## CrPS<sub>2</sub>Se<sub>2</sub> in C2/m, monoclinic
ML-r²SCAN+rVV10 results
predicted gap slope with log volume: 1.01 eV

## ordered Sr<sub>0.75</sub>Ca<sub>0.25</sub>Se in Cmmm, orthorhombic
ML-r²SCAN+rVV10 results
predicted gap slope with log volume: 2.16 eV

## CsCu<sub>3</sub>Mg<sub>3</sub>O<sub>27</sub>Ra<sub>3</sub>Ta<sub>7</sub> in P2<sub>1</sub>/c, monoclinic
ML-r2SCAN results
predicted gap slope with log volume: 0.09 eV

## BiCrGeO<sub>6</sub> in P4<sub>2</sub>nm, tetragonal
ML-r²SCAN+U results
predicted gap slope with log volume: -4.00 eV

## Li<sub>16</sub>N<sub>8</sub>Nb<sub>2</sub>Se in R-3m, rhombohedral
ML-r2SCAN results
predicted gap slope with log volume: -0.66 eV

## La2TaO5 in I4/m
ML-r2SCAN results
predicted gap slope with log volume: 0.47 eV

## Ca<sub>3</sub>CdNb<sub>2</sub>O<sub>9</sub> in P2<sub>1</sub>/c, monoclinic
ML-r²SCAN+U results
predicted gap slope with log volume: 0.18 eV

## H<sub>6</sub>N<sub>4</sub>NaO<sub>4</sub>PSi<sub>2</sub> in C2/c, monoclinic
ML-r²SCAN+rVV10 results
predicted gap slope with log volume: -3.15 eV

## ClNa<sub>4</sub>Nb<sub>5</sub>O<sub>29</sub>Sb<sub>2</sub>Si<sub>6</sub> in P-1, triclinic
ML-r2SCAN results
predicted gap slope with log volume: -1.23 eV

## BCsSe<sub>2</sub> in Pbcm, orthorhombic
ML-r2SCAN results
predicted gap slope with log volume: 1.25 eV

## Na<sub>3</sub>P<sub>5</sub>Si in P2<sub>1</sub>, monoclinic
ML-r2SCAN results
predicted gap slope with log volume: 0.27 eV

## As<sub>2</sub>Ca<sub>2</sub>Fe in Cmc2<sub>1</sub>, orthorhombic
ML-r²SCAN+rVV10 results
predicted gap slope with log volume: 1.39 eV

## BrO<sub>3</sub>Sr<sub>2</sub> in Immm, orthorhombic
ML-r2SCAN results
predicted gap slope with log volume: -0.50 eV

## hexagonal AgTb3SiSe7 in P63
ML-r2SCAN results
remark: 4f levels left out
predicted gap slope with log volume: 2.19 eV

## CaGaPO5 in Pbcm
ML-r2SCAN results
predicted gap slope with log volume: -6.68 eV

## RaCaZnO3 in Cmcm
ML-r2SCAN results
predicted gap slope with log volume: -4.43 eV